Surrogate-model predictions

{"compound": "V2MoO8(010)/SrWO4(001) stack", "method": "ML-r2SCAN+rVV10", "work of separation [J/m²]": 0.77}